At the ML-r2SCAN+rVV10 with HSE06 band edges level, Ia-3 Gd2O3(110) on P3221 SiO2(01-11) (remark: 4f levels left out) shows a hole barrier from Gd$_{2}$O$_{3}$ into SiO$_{2}$ of 1.56 eV.